These calculated values have been blurred a little, so none is exact

Calculations on a nearest-neighbor pair of interstitial Li and substitutional Au on the Si sublattice in silicon with approximate HSE06 yield a complex binding energy, Au_Si(-1) + Li_i(+1) → Au_Si–Li_i(0) of 0.91 eV.
With approximate HSE06, we obtain for a Hf_Al substitution next to substitutional yttrium on the aluminum sublattice in alpha-Al2O3 (space group R-3c) a pair binding energy (Hf_Al(-1) + Y_Al(0) → Hf_Al–Y_Al(-1)) of 0.56 eV.
Calculations on a zirconium atom occupying a hafnium site paired with a copper atom at an interstitial site in monoclinic HfO2 (space group P21/c) with approximate HSE06 yield a binding energy with the Fermi level at the conduction band's bottom of 0.11 eV.
Calculations on the C interstitial directly beside the Ge_C substitutional defect in diamond (C) with approximate HSE06 yield a neutral complex dissociation energy of 1.36 eV.
Calculations on the C_O-Ta_Hf complex in Hf0.5Zr0.5O2 in hafnia's polar orthorhombic form, with Hf and Zr in alternate (001) planes with approximate HSE06 yield a binding energy of the complex formed via C_O(+2) + Ta_Hf(+1) → C_O–Ta_Hf(+3) of 0.23 eV.
Calculations on the C-on-Ga substitution with the B-on-Ga substitution as its nearest neighbour in wurtzite GaN (space group P63mc) with approximate HSE06 yield a binding energy (positive if they attract) (B_Ga(0) + C_Ga(+1) → B_Ga–C_Ga(+1)) of 0.76 eV.
Calculations on Be occupying one B site and the Mg-on-B substitution on neighbouring sites in bulk hexagonal BN with approximate HSE06 (remark: the host may rearrange around Be_B–Mg_B(+1)) yield a binding energy (positive if they attract) (Be_B(0) + Mg_B(+1) → Be_B–Mg_B(+1)) of 1.14 eV.
With approximate HSE06, we obtain for the first-neighbour pair formed by the Zr_Al substitutional defect and substitutional O on the N site in wurtzite AlN a complex binding energy, O_N(+1) + Zr_Al(+1) → O_N–Zr_Al(+2) of -0.36 eV.